# Neural-network predictions for real and hypothetical materials

[ML-r2SCAN+rVV10] triclinic YTaSiGe2S9 (P-1, No. 2): hole effective mass = 3.6 m_e
[ML-r2SCAN+rVV10] monoclinic BaV2F12 (C2, No. 5): hole effective mass = 22.7 m_e